Machine-learning estimates, not calculations

## cubic InAs(110)/chalcopyrite CuInTe2(001) junction
ML-estimated r2SCAN+rVV10 results
work of separation: 0.81 J/m²

## I4/mcm Fe2B(001) on Fm-3m ScAs(100)
ML-estimated r2SCAN+rVV10 results
work of separation: 2.48 J/m²

## fcc Au(100)/trigonal CaCd2P2(10-11) junction
ML-estimated r2SCAN+rVV10 results
remark: this method failed a lab check: work of separation
work of separation: 1.39 J/m²

## R-3m Ba2NF(0001) on I4/mcm TlInSe2(100)
ML-estimated r2SCAN+rVV10 results
work of separation: 0.52 J/m²

## cubic Fe(100)/cubic GeTe(100) junction
ML-estimated r2SCAN+rVV10 results
remark: this method failed a lab check: work of separation
work of separation: 2.91 J/m²

## fcc Ag(111)/cubic YMg(100) junction
ML-estimated r2SCAN+rVV10 results
work of separation: 2.2 J/m²

## hexagonal Ti3Se4(10-10)/cubic Y2Ti2O7(110) junction
ML-estimated r2SCAN+rVV10 results
remark: this method failed a lab check: work of separation
work of separation: 1.44 J/m²

## Pmmn CuTe(001) on Fm-3m LaSe(100)
ML-estimated r2SCAN+rVV10 results
work of separation: 1.17 J/m²

## P-3m1 Ti2O(0001) on R-3m RbPrSe2(10-11)
ML-estimated r2SCAN+rVV10 results
remark: this method failed a lab check: work of separation
work of separation: 1.27 J/m²

## fcc Cu(100)/tetragonal Si3Ge(110) [diamond structure (100)] junction
ML-estimated r2SCAN+rVV10 results
remark: this method failed a lab check: work of separation
work of separation: 2.8 J/m²

## cubic CoAl(100)/orthorhombic PbO(100) junction
ML-estimated r2SCAN+rVV10 results
remark: this method failed a lab check: work of separation
work of separation: 1.45 J/m²

## cubic YNiBi(100)/tetragonal CaO2(001) junction
ML-estimated r2SCAN+rVV10 results
work of separation: 3.4 J/m²

## monoclinic NdSe2(100)/cubic InAs(100) junction
ML-estimated r2SCAN+rVV10 results
work of separation: 0.83 J/m²

## tetragonal CuGaSe2(110)/orthorhombic Sr2Ta2O7(010) junction
ML-estimated r2SCAN+rVV10 results
work of separation: 0.73 J/m²

## hexagonal TiB2(10-12)/cubic CoAl(100) junction
ML-estimated r2SCAN+rVV10 results
work of separation: 5.68 J/m²

## P4/mbm Nb3B2(100) on P-4m2 InGaSb2(100) [zincblende (110)]
ML-estimated r2SCAN+rVV10 results
remark: this method failed a lab check: work of separation
work of separation: 2.62 J/m²

## tetragonal NbPd3(101)/β-WP2(010) junction
ML-estimated r2SCAN+rVV10 results
work of separation: 3.94 J/m²

## trigonal GeO2(01-11)/tetragonal CuGaTe2(110) junction
ML-estimated r2SCAN+rVV10 results
work of separation: 1 J/m²

## hexagonal Ta2AlC(0001)/orthorhombic PdGe(011) junction
ML-estimated r2SCAN+rVV10 results
work of separation: 3.59 J/m²

## cubic RuAl(110)/tetragonal RuIn3(101) junction
ML-estimated r2SCAN+rVV10 results
remark: this method failed a lab check: work of separation
work of separation: 2.79 J/m²

## bcc Mo(110)/cubic NbRuSb(110) junction
ML-estimated r2SCAN+rVV10 results
remark: this method failed a lab check: work of separation
work of separation: 4.55 J/m²

## Pd(111)/LaInO3(010) interface
ML-estimated r2SCAN+rVV10 results
remark: this method failed a lab check: a work of adhesion's change between two substrates
work of separation: 1.96 J/m²

## orthorhombic Co2Si(001)/orthorhombic BaSiO3(001) junction
ML-estimated r2SCAN+rVV10 results
remark: this method failed a lab check: work of separation
work of separation: 1.04 J/m²

## Ni(111)/WB(110) interface
ML-estimated r2SCAN+rVV10 results
remark: this method has passed no lab check, and failed one on pairs that react
work of separation: 4.32 J/m²